Estimates, from a fitted model

Table. ML-estimated forbidden gap [eV].
Co$_{3}$BAsO$_{7}$ | 3.25
S$_{0.97}$O$_{0.03}$ | 2.70
Cs$_{6}$CeEu$_{2}$I$_{4}$Cl$_{10}$ | 2.85
La4V2O11 | 3.18
Nd$_{2}$Ge$_{2}$S$_{7}$ | 2.56
CaSbO$_{2}$N | 2.77
rhombohedral In$_{0.05}$Sb$_{1.95}$Te$_{3}$ [R$\bar{3}$m, rhombohedral] | 0.31
MgZr$_{0.1}$Ti$_{0.9}$O$_{3}$ | 3.90
cadmium monochloride | 3.54
Co$_{0.25}$Cd$_{3.75}$As$_{2}$Br$_{3}$ | 1.86
K7TbCo4Cl18 | 3.52
Ba3LaScO6 | 4.44
CdRh$_{2}$Se$_{4}$ | 0.97
TlNdS$_{3}$ | 1.90
SmAgGeS4 | 2.55
LiV$_{3}$Se$_{6}$ | 0.19
Zn0.5Eu0.5Ga2Te4 | 1.26
orthorhombic CsLa$_{3}$O$_{5}$ [P2$_{1}$2$_{1}$2$_{1}$, orthorhombic] | 5.02
Sr(HO)$_{2}$ | 6.17
Cs$_{2}$AgSc$_{0.1}$Lu$_{0.9}$Cl$_{6}$ | 5.25
Ba(NaSe)$_{2}$ | 3.17
Zn$_{0.36}$Cu$_{1.64}$O | 2.05
Ca$_{0.99}$La$_{0.01}$SnO$_{3}$ | 4.61
orthorhombic Ge$_{0.88}$OSn$_{0.12}$ [Pnma, orthorhombic] | 2.46
CaCu$_{3.97}$Mg$_{0.03}$O$_{3}$ | 2.08
In1.65K0.26Se2.74 | 1.81
P$_{0.94}$As$_{0.06}$ | 0.47
KNbCl6 | 2.82
Li3NbF8 | 6.29
Si3As3Rh | 1.24
GdMg2H7Pd | 1.50
Ba$_{1.5516}$Sr$_{0.1724}$H$_{2.447}$F | 3.36